Estimated by a model fitted to DFT

crystal  system  theory  binding energy of the complex formed via Fe_Ti(-2) + Hf_Ti(0) → Fe_Ti–Hf_Ti(-2) [eV]
antiferrodistortive SrTiO3  Fe on Ti's site next to Hf on Ti's site  ML-HSE06  -0.07